Properties predicted by machine learning for known or invented materials (not first-principles results):

When the (100) surface of GaN5 (space group Pbam) is calculated with ML-r²SCAN+rVV10, the ionization energy is 6.52 eV.
When La₈GeY₃Te₄ (space group P31m, trigonal) is calculated with ML-r²SCAN+rVV10, the shear modulus is 25.2 GPa.
When Sb₃O₂Se₂ (space group C2/m, monoclinic) is calculated with ML-r²SCAN+rVV10, the estimated band gap is 0.00 eV.
We ran ML-r²SCAN+rVV10 on ordered Mg₀.₅Cd₀.₅S (space group R32, rhombohedral) and found that its electron effective mass is 0.28 electron masses.
We ran ML-r²SCAN on the (100) surface of Hf2VN4 (space group Fd-3m) and found that its work function is 3.75 eV.
When hexagonal Na₃P(0001) grown on orthorhombic BaCu₂Se₂(001) is calculated with ML-r²SCAN+rVV10 (remark: this method failed a lab check), the work of separation is 1.23 J/m².
We ran ML-r²SCAN with HSE06 band edges on Pd on the As site in magnesium arsenide MgAs₂ (space group I4₁22, tetragonal) (remark: further charges may be stable) and found that its transition level above valence band (+1/0) is 0.55 eV.
When the interchange of one Ta atom and one Fe atom in intermetallic LiTa₂MnFe₂ (space group Cmcm, orthorhombic) (charge: 0) is calculated with ML-r²SCAN, the energy to exchange two nearby atoms is 0.88 eV.
When the strontium zinc tin sulfide SrZnSn₂S₄ (space group P4cc, tetragonal) is calculated with ML-optB86b-vdW, the formation energy is -0.93 eV per atom.
We ran ML-r²SCAN, quasi-harmonic to first order on the potassium iridium phosphide KIr₃P₃ (space group Pmc2₁, orthorhombic) and found that its mean linear thermal expansion at 300 K by r2SCAN is 9.4 10⁻⁶/K.
We ran ML-r²SCAN on an Al₃Mo gate on amorphous HfSiO₄ (remark: a learned potential made the glass) and found that its unrelaxed work of separation is 1.03 J/m².
We ran ML-r²SCAN+rVV10 with HSE06 band edges on a cubic CsAu(100)/tetragonal LaOBr(001) heterostructure and found that its valence offset (film less substrate) is 2.91 eV.
When LaInF6 (space group Fm-3m) is calculated with ML-GW (G0W0@r²SCAN), the estimated band gap is 10.67 eV.
When a crystalline SbRh gate on amorphous HfO₂, with 4.5 interfacial O atoms per nm² is calculated with ML-r²SCAN (remark: a learned potential made the glass), the unrelaxed work of separation is 2.07 J/m².
We ran ML-r²SCAN on the (2 0 1) face of manganese indium germanide Mn₂In₂Ge (space group C2/m, monoclinic) and found that its work function is 4.17 eV.
We ran ML-r²SCAN on TiSi2Sb2Pt10W2 (space group P4/mmm) and found that its shear modulus is 77 GPa.
When interstitial Hg in HgTe (space group P3221) is calculated with ML-r²SCAN+rVV10 with HSE06 band edges (remark: further charges may be stable), the transition level above valence band (+1/0) is 0.96 eV.
When amorphous In67Sn26Zr7 oxide is calculated with ML-r²SCAN+rVV10 (remark: a learned potential made the glass), the Young's modulus is 114 GPa.
When the Rb₂CrBrCl₃(1 1 1) surface (space group Aea2, orthorhombic) is calculated with ML-r²SCAN+U, the ionization energy is 4.07 eV.
We ran ML-GW (G0W0@r²SCAN) on Mg₂ZnCd₆Hg₃Se₄S₈ (space group P2₁, monoclinic) and found that its estimated band gap is 2.06 eV.
When the cadmium zirconium cerium oxide Cd₄Zr₃CeO₁₂ (space group Pm, monoclinic) is calculated with ML-HSE06, the electronic permittivity is 4.68.
We ran ML-r²SCAN on a dilute Y solute in Pd (space group Fm-3m) and found that its heat of solution from its element is -3.40 eV.
When Sb on the Te site in Ga₂Te₃ (gallium sesquitelluride) (space group Imm2, orthorhombic) is calculated with ML-HSE06 (remark: further charges may be stable), the transition level above valence band (0/-1) is 0.15 eV.
We ran ML-r²SCAN+rVV10 on intermetallic Hf₂Sn₂PdPt (space group Imm2, orthorhombic) and found that its hole mass is 0.72 m_e.
When intermetallic Li₃RuGa (space group R3m, rhombohedral) is calculated with ML-r²SCAN, the shear modulus is 26.4 GPa.
When a Pt₂Sn₃ contact to 4H-SiC(0001) is calculated with ML-r²SCAN, the interface energy is 1.36 J/m².
We ran an ML model of a dielectric-dependent hybrid with spin–orbit coupling on a BaTiO₃/SrHf₀.₂₅Sn₀.₇₅O₃ heterostructure on a (001) Ba₀.₅Pb₀.₅TiO₃ substrate (remark: this method failed a lab check) and found that its electron barrier from the first layer into the second is 1.41 eV.
When a Mo(110)/YAlO₃(010) stack is calculated with ML-r²SCAN+rVV10 with HSE06 band edges, the electron barrier is 3.52 eV.
We ran ML-HSEsol on Cs2In13Ga3Sb18 (space group Pm) and found that its formation energy is -0.21 eV per atom.
When crystalline MoZrC2 on amorphous SiO2 is calculated with ML-r²SCAN (remark: a learned potential made the glass), the unrelaxed work of separation is 0.95 J/m².
When the hafnium titanium nickel arsenide Hf₂TiNi₁₈As₃ (space group P4/mmm, tetragonal) is calculated with ML-HSE06, the estimated band gap is 0.00 eV.
When Tl2SiTe4 (space group Pnma) (temperature: 300) is calculated with ML-r²SCAN+rVV10, the mean lattice thermal conductivity with one isotope of each element at 300 K by the Boltzmann equation in r2SCAN is 0.284 W/(m K).